# Estimates from a network trained on simulations for known or invented materials

We ran ML-r2SCAN with HSE06 band edges on MgAg on c-BN(001) (remark: this method failed a lab check) and found that its Schottky barrier to the conduction band is 2.89 eV. We ran ML-r2SCAN with HSE06 band edges on HfRh3 on N-terminated diamond(001) (remark: this method failed a lab check) and found that its Schottky barrier to the conduction band is 3.28 eV.